# Surrogate-model predictions for known or invented materials (not simulated directly)

At the ML-r2SCAN meta-GGA level, La2Se4In3 (R3) shows a Fermi velocity v<sub>F</sub> (rms) of 3.29 ×10⁵ m/s. At the ML-r²SCAN+rVV10 with HSE06 band edges level, BaCeO<sub>3</sub> (010)/In<sub>2</sub>Se<sub>3</sub> (10-10) shows a CBO (film − the substrate) of 1.19 eV. At the ML-r2SCAN meta-GGA level, Y<sub>2</sub>GeO<sub>5</sub> (001) (#14) shows a direction-averaged surface stress (tensile positive) of 1.02 N/m. At the ML-r2SCAN meta-GGA level, In2Pd5Sb (Pbam) shows a cohesive energy E<sub>c</sub> of 4.00 eV/atom. According to ML-r²SCAN+rVV10 with HSE06 band edges, ZrSiO<sub>4</sub> (110)/TaON (100) has a CBO (film − the substrate) of 1.75 eV. According to ML-r²SCAN+U shifted to the HSE06 gap, PdFeSbO<sub>6</sub> (#163) has a refractive index along the c axis at 589 nm of 2.59. According to ML-r²SCAN shifted to the HSE06 gap, B<sub>6</sub>Cr<sub>4</sub>Se<sub>15</sub> (#13) has a 589 nm refractive index of 3.37. At the ML-r2SCAN meta-GGA level, Ti2Ni2GeSb (I-42d) shows a Debye temperature from the mean phonon frequency of 373 K. At the ML-r2SCAN meta-GGA level, Pd<sub>2</sub>AgCaSr (#6) shows a visible light transmittance of a 10 nm film of 41.7 %. According to ML-r²SCAN+rVV10, trigonal La<sub>2</sub>O<sub>3</sub> (0001) on top of Ba<sub>5</sub>Sb<sub>4</sub> (001), fit 2 has an interfacial dipole of 0.44 eV. According to ML-r²SCAN+U, MgTiZnO<sub>4</sub> (#91) has a zero-point energy of 70.2 meV atom⁻¹. According to ML-r²SCAN+rVV10, Cu<sub>2</sub>B<sub>4</sub>Sb<sub>3</sub>P<sub>2</sub> (#84) has an imaginary part of the interband dielectric function at 3 eV of 14.4.